Machine-learning estimates, not calculations

| compound | symmetry | system | method | result |
|---|---|---|---|---|
| 3C-SiC | - | Be on the C sublattice adjacent to Zn on the Si sublattice | surrogate HSE06 | binding energy (positive if they attract) (Fermi level at the conduction band's bottom) -1.06 eV |
| α-Al2O3 | R-3c | single O interstitial next to the Ni_Al substitutional defect | estimated HSE06 | binding energy associated with Ni_Al(+1) + O_i(+1) → Ni_Al–O_i(+2) 0.37 eV |